Surrogate-model predictions

{"compound": "B1 MgO", "system": "single K interstitial as a nearest neighbour of Ti substituting for Mg", "method": "estimated HSE06", "reaction energy gain for Ti_Mg(0) + K_i(+1) → Ti_Mg–K_i(+1) [eV]": 0.26}
{"compound": "germanium", "system": "first-neighbour pair formed by one K atom in an interstitial position and an extra H atom between lattice sites", "method": "ML-estimated HSE06", "stabilization energy of the pair in H_i(+1) + K_i(+1) → H_i–K_i(+2) [eV]": -0.01}
{"compound": "rutile SnO2", "system": "complex of C in place of one O atom and Zn on the Sn site", "method": "ML-HSE06", "remark": "shallow levels aren't counted", "+5/+4 thermodynamic level (from VBM) [eV]": 0.54}
{"compound": "C", "space_group": "Fd-3m", "system": "single P atom replacing C immediately neighbouring one Ti atom in place of a host C atom", "method": "ML-HSE06", "remark": "shallow levels aren't counted", "ε(0/-1) measured down from the conduction band edge [eV]": 1.23}
{"compound": "AlN", "space_group": "P63mc", "system": "Br(i)(+3), wurtzite", "method": "ML-r2SCAN", "activation energy for migration [eV]": 1.94}
{"compound": "Si", "system": "C interstitial in the -1 charge state, diamond-cubic", "method": "ML-predicted HSE06", "energy barrier for diffusion (excluding formation) [eV]": 0.54}
{"compound": "alpha-quartz SiO2", "space_group": "P3221", "system": "Al-on-Si substitution in the first coordination shell of a vacancy left by a missing Si atom", "method": "surrogate HSE06", "pair binding energy for a Fermi level at the conduction band's bottom [eV]": -2.17}
{"compound": "orthorhombic Si2N2O", "system": "Cl in place of one O atom paired with Na replacing a Si atom", "method": "ML-HSE06", "remark": "shallow levels aren't counted", "distance of the -2/-4 level below the conduction band [eV]": 0.32}
{"compound": "B4 ZnO", "system": "Hf_Zn-Nb_Zn pair", "method": "surrogate HSE06", "remark": "shallow levels aren't counted", "+4/+3 thermodynamic level (from VBM) [eV]": 1.13}
{"compound": "zinc-blende GaAs", "space_group": "F-43m", "system": "single Hf atom replacing Ga directly beside one P atom in place of a host As atom", "method": "ML-predicted HSE06", "binding energy of the +1 complex [eV]": 0.04}
{"compound": "bixbyite Sc2O3", "system": "nearest-neighbour configuration of the Y-on-Sc substitution and a single Mg atom replacing Sc", "method": "surrogate HSE06", "remark": "shallow levels aren't counted", "transition level above valence band (+1/0) [eV]": 0.69}
{"compound": "SiC", "space_group": "P63mc", "system": "-2 state of In on C moving with a neighbouring V_C, 4H", "method": "ML-estimated r2SCAN", "migration energy [eV]": 4.87}
{"compound": "HfO2", "space_group": "Pca21", "system": "K on Hf's site next to Ta on Hf's site", "method": "estimated HSE06", "binding energy for K_Hf(-1) + Ta_Hf(+1) → K_Hf–Ta_Hf(0) [eV]": 0.55}
{"compound": "InP", "space_group": "F-43m", "system": "migration of interstitial Pt, zinc-blende, charge +1", "method": "ML-r2SCAN", "rate-limiting migration barrier [eV]": 0.55}
{"compound": "HfZrO4", "space_group": "Pc", "system": "Re_Hf substitutional defect with Be on the Hf sublattice as its nearest neighbour, an ordered alloy", "method": "surrogate HSE06", "E_B (neutral) [eV]": 4.88}
{"compound": "rutile GeO2", "space_group": "P42/mnm", "system": "Cl_i defect as a nearest neighbour of substitutional Al on the Ge site", "method": "ML-estimated HSE06", "energy gain upon Al_Ge(0) + Cl_i(+2) → Al_Ge–Cl_i(+2) [eV]": 1.26}
{"compound": "zinc-blende ZnS", "system": "complex of the Be_i defect and Ca substituting for Zn at nearest-neighbour separation", "method": "ML-HSE06", "reaction energy gain for Ca_Zn(0) + Be_i(+2) → Ca_Zn–Be_i(+2) [eV]": 0.28}
{"compound": "zinc-blende ZnSe", "system": "K_Zn-Li_i pair", "method": "estimated HSE06", "binding energy of the pair in charge state 0 [eV]": 0.61}
{"compound": "BAs", "system": "Mo_int in charge state +2, zinc-blende", "method": "ML-predicted HSE06", "migration energy [eV]": 2.45}
{"compound": "fluorite CaF2", "system": "Ni on Ca's site next to interstitial Cl", "method": "ML-HSE06", "charge-conserving binding energy for Ni_Ca(-1) + Cl_i(-1) → Ni_Ca–Cl_i(-2) [eV]": 0.35}
{"compound": "WSe2", "system": "B interstitial in the +3 charge state, bulk 2H", "method": "surrogate HSE06", "migration barrier [eV]": 1.17}
{"compound": "TiO2", "system": "As on interstitial sites with charge +3, rutile", "method": "estimated r2SCAN", "kinetic barrier to long-range diffusion [eV]": 1.2}
{"compound": "bixbyite In2O3", "system": "N_int [-1]", "method": "estimated r2SCAN", "migration barrier [eV]": 1.88}
{"compound": "θ-Al2O3", "system": "complex of the C_Al substitutional defect and Cl occupying one O site at nearest-neighbour separation", "method": "ML-HSE06", "binding energy of the pair in charge state -3 [eV]": 3.7}
{"compound": "LaAlO3", "system": "mobile interstitial Sb carrying total charge -1, rhombohedral", "method": "ML-estimated r2SCAN", "migration energy [eV]": 0.89}
{"compound": "InGaZnO4", "space_group": "P2/m", "system": "Al replacing an In atom next to Sn replacing an In atom, an ordered alloy", "method": "estimated HSE06", "binding energy (Fermi level at the conduction band's bottom) [eV]": -0.05}
{"compound": "bcc Nb", "system": "Pt_Nb–V_Nb pair", "method": "ML-predicted r2SCAN", "kinetic barrier to long-range diffusion [eV]": 1.39}
{"compound": "wurtzite GaN", "space_group": "P63mc", "system": "extra, interstitial O atom beside Y in place of one Ga atom", "method": "ML-estimated HSE06", "binding energy (Fermi level at the valence band's top) [eV]": 0.53}
{"compound": "β-Si3N4", "system": "Ge-on-Si substitution next to Be on the Si sublattice", "method": "estimated HSE06", "remark": "shallow levels aren't counted", "(-2/-4) level measured from the valence band maximum [eV]": 5.49}
{"compound": "monoclinic ZrO2", "space_group": "P21/c", "system": "nearest-neighbor pair of a V_O vacancy and substitutional Be on the Zr sublattice", "method": "surrogate HSE06", "energy gain upon Be_Zr(-2) + v_O(+1) → Be_Zr–v_O(-1) [eV]": 1.12}
{"compound": "HfSiO4", "space_group": "I41/amd", "system": "Zr replacing a Hf atom beside C on the O site", "method": "estimated HSE06", "remark": "shallow levels aren't counted", "E(+2/+1) − E_VBM [eV]": 2.79}
{"compound": "zinc-blende AlAs", "system": "P_i [+1]", "method": "ML-HSE06", "migration barrier [eV]": 0.91}